Surrogate-model predictions for known or invented materials (not first-principles results):

* RbLaI4 (space group C2/c): ML-HSE06 predicted band gap 3.89 eV
* Zr$_2$CoCuSn$_2$ (space group P$\bar{4}$m2): ML-HSE06 predicted band gap 0.51 eV
* Nb$_2$S$_5$ (space group P2$_1$2$_1$2$_1$): ML-HSE06 predicted band gap 1.20 eV
* BaNa$_8$CaNpBr$_{16}$ (space group P2/m): ML-HSE06 predicted band gap 2.99 eV
* TiPbCl$_6$ (space group R3): ML-HSE06 predicted band gap 3.00 eV
* C6H15N3O9 (space group P21): ML-HSE06 predicted band gap 5.71 eV
* Sc$_2$TaC$_2$N (space group P$\bar{3}$m1): ML-HSE06 predicted band gap 0.00 eV
* Ni$_3$Sb$_2$O$_8$ (space group Cm): ML-HSE06 predicted band gap 2.42 eV
* Ca$_2$SnGeSe$_4$ (space group Cm): ML-evGW0 predicted band gap 1.10 eV
* BaAgAmS$_3$ (space group C2/m): ML-HSE06 predicted band gap 0.76 eV
* BeSnS2 (space group R3m): ML-HSE06 predicted band gap 1.37 eV
* Sc2(NH2)S2F (space group C2/m): ML-HSE06+D3 predicted band gap 2.94 eV
* KDyMnCuS$_5$ (space group Cmcm): ML-HSE06 (remark: 4f levels left out) predicted band gap 0.00 eV
* Ba$_3$SnPtPb$_3$S (space group Fm$\bar{3}$m): ML-QSGW predicted band gap 0.37 eV
* BaMg4Co6O15 (space group Im-3m): ML-HSE06 predicted band gap 2.25 eV
* AlBiTe$_3$ (space group P31c): ML-HSE06 predicted band gap 1.21 eV
* magnesium germanium nitride (space group I$\bar{4}$2d): ML-GW (G0W0@r2SCAN) predicted band gap 4.48 eV
* Mg$_8$Si$_8$Sn$_{16}$BiP$_{31}$ (space group P1): an ML model of an optimally tuned hybrid with spin-orbit coupling predicted band gap 1.14 eV
* Cs$_2$Li$_2$PaSe$_4$ (space group C2/m): ML-HSE06 predicted band gap 2.42 eV
* ordered Sc$_{0.5}$In$_{0.5}$N (space group Pna2$_1$): ML-HSE06 predicted band gap 3.01 eV
* Co$_2$FeOsO$_6$ (space group R3): ML-HSE06 predicted band gap 1.37 eV
* RbLa(SeO$_3$)$_2$ (space group C2/c): ML-HSE06 predicted band gap 5.53 eV
* Mg2GeSiN4 (space group P21/c): ML-GW (G0W0@r2SCAN) predicted band gap 5.07 eV
* IrUO$_6$ (space group Imm2): ML-HSE06 predicted band gap 1.14 eV